# Surrogate-model predictions for materials that may not exist

Zn2MgSiS4 (I-42m); ML-DFT (r2SCAN) (remark: without LO-TO splitting); ω_max(Γ) 458 cm⁻¹
monoclinic Ba8 O14 Pd1 Si2 (C2/m); ML-DFT (r2SCAN) (remark: without LO-TO splitting); ω_max(Γ) 918 cm⁻¹
cubic Ru2 Sn1 Zr1 (Fm-3m); ML-DFT (r2SCAN) (remark: without LO-TO splitting); ω_max(Γ) 210 cm⁻¹
tetragonal spinel nickel chromite; ML-r2SCAN+U (remark: without LO-TO splitting); ω_max(Γ) 680 cm⁻¹
triclinic Cr1 Cu1 F3 Fe1 H1 O3 (P1); ML-r2SCAN+U (remark: without LO-TO splitting); ω_max(Γ) 2619 cm⁻¹
SrNiF4 (P63); ML-r2SCAN+U (remark: without LO-TO splitting); ω_max(Γ) 493 cm⁻¹
orthorhombic Cu1 S2 Sc1 Sr1 Te1 (Cmcm); ML-r2SCAN+rVV10 (remark: without LO-TO splitting); ω_max(Γ) 312 cm⁻¹
tetragonal Ho2 O5 Pt1 Sr1 (P4/mbm); ML-DFT (r2SCAN) (remark: without LO-TO splitting); ω_max(Γ) 756 cm⁻¹
hexagonal H8 Mn1 Rb3 (P63mc); ML-DFT (r2SCAN) (remark: without LO-TO splitting); ω_max(Γ) 1888 cm⁻¹
GeB2O2(OH)4 (C2/c); ML-DFT (r2SCAN) (remark: without LO-TO splitting); ω_max(Γ) 3661 cm⁻¹
rhombohedral In2 Mn1 O6 W1 (R3); ML-r2SCAN+U (remark: without LO-TO splitting); ω_max(Γ) 745 cm⁻¹
SrB6 (Pm-3m); ML-DFT (r2SCAN) (remark: without LO-TO splitting); ω_max(Γ) 1219 cm⁻¹
trigonal Ca1 O6 Pb1 Te1 (P312); ML-DFT (r2SCAN) (remark: without LO-TO splitting); ω_max(Γ) 655 cm⁻¹
hexagonal H3 Lu2 O9 P3 (P63/m); ML-DFT (r2SCAN) (remark: without LO-TO splitting); ω_max(Γ) 2555 cm⁻¹
trigonal Cu1 Se1 Te1 (P3m1); ML-DFT (r2SCAN) (remark: without LO-TO splitting); ω_max(Γ) 196 cm⁻¹
rhombohedral Au2 Cl2 Cr1 Ni1 Sb2 (R-3m); ML-DFT (r2SCAN) (remark: without LO-TO splitting); ω_max(Γ) 269 cm⁻¹